Surrogate-model predictions for materials that may not exist (not simulated directly)

| Compound | Symmetry | Method | Remark | Result |
|---|---|---|---|---|
| Na3NbOTe3 | #65 | ML-DFT (r2SCAN) | - | static k value 9.6 |
| Nb8Au3N4 | #160 | ML-DFT (r2SCAN) | - | formation energy per atom -0.79 eV/atom |
| Zn(10-10)/single-layer Sb2Te3 junction | - | ML-r2SCAN+rVV10 with HSE06 band edges | this method failed a lab check | Schottky barrier Φn -0.15 eV |
| amorphous Sb14Si14S72 | - | ML-r2SCAN+D3 | a learned potential made the glass | form. energy -0.31 eV/atom |